Estimated by a model fitted to DFT

| Crystal | Space group | System | Theory | Result |
|---|---|---|---|---|
| bixbyite In2O3 | - | one Cd atom in place of a host In atom immediately neighbouring Mo at a site normally held by In | estimated HSE06 | defect-pair binding energy for Cd_In(-1) + Mo_In(+2) → Cd_In–Mo_In(+1) 0.99 eV |
| alpha-Al2O3 | - | O on Al's site next to Ta on Al's site | ML-predicted HSE06 | Fermi-level-dependent binding energy at the valence band's top -1.09 eV |
| beta-Ga2O3 | - | nearest-neighbour configuration of one Sn atom in place of a host Ga atom and Ca on the Ga sublattice | ML-HSE06 | binding energy in the neutral charge state 3.84 eV |
| BN | F-43m | interstitial aluminum diffusion, zinc-blende, charge -1 | ML-HSE06 | energy barrier for diffusion (excluding formation) 2.74 eV |